Machine-learning estimates, not calculations

{"compound": "wurtzite gallium nitride", "space_group": "P6_3mc", "system": "Br-vacancy pair (BrN–VGa)", "method": "ML-HSE06", "remark": "shallow levels aren't counted", "(0/−) charge transition level below the CBM [eV]": 1.53}
{"compound": "fluorite calcium fluoride", "system": "Sc-Be pair (Sc_Ca–Be_i)", "method": "ML-HSE06", "E_bind (neutral pair from neutral constituents, positive if bound) [eV]": 0.56}
{"compound": "zinc blende ZnTe", "system": "V_Te-mediated F_Te diffusion, 3+ charge state", "method": "ML-estimated r2SCAN", "migration barrier [eV]": 1.36}
{"compound": "3C-gallium phosphide", "system": "Br-Be pair (Br_P–Be_i)", "method": "estimated HSE06", "E_bind (neutral pair from neutral constituents, positive if bound) [eV]": 0.6}
{"compound": "2H-tungsten diselenide", "system": "complex of O at an interstitial site and vanadium at an interstitial site", "method": "ML-predicted HSE06", "remark": "shallow levels aren't counted", "(2+/0) charge transition level above the VBM [eV]": 0.55}
{"compound": "c-boron arsenide", "system": "I-vacancy pair (IAs–VAs)", "method": "ML-estimated HSE06", "remark": "shallow levels aren't counted", "(2+/+) charge transition level below the CBM [eV]": 1.77}
{"compound": "zinc blende gallium arsenide", "system": "Cl-Li pair (Cl_i–Li_i)", "method": "surrogate HSE06", "E_bind (p-type limit, E_F = E_v, positive if bound) [eV]": 0.01}
{"compound": "wurtzite zinc oxide", "space_group": "P6_3mc", "system": "C-N pair (C_Zn–N_i)", "method": "estimated HSE06", "remark": "shallow levels aren't counted", "(3+/2+) charge transition level above the VBM [eV]": 0.13}
{"compound": "zinc blende SiGe", "space_group": "F-43m", "system": "Cr-F pair (Cr_i–F_i), an ordered alloy", "method": "estimated HSE06", "E_bind (neutral pair from neutral constituents, positive if bound) [eV]": 1.55}
{"compound": "bixbyite In2O3", "space_group": "Ia-3", "system": "Be on In's site next to Si on In's site", "method": "ML-predicted HSE06", "E_bind (neutral pair from neutral constituents, positive if bound) [eV]": 2.1}
{"compound": "rock salt magnesium oxide", "system": "F-K pair (F_i–K_i)", "method": "surrogate HSE06", "E_bind (neutral pair from neutral constituents, positive if bound) [eV]": 6.1}
{"compound": "HfO2", "space_group": "Pca21", "system": "I on O's site next to interstitial H", "method": "ML-HSE06", "E_bind (I_O••• + H_i• → (I_O-H_i)••••, positive if bound) [eV]": -0.19}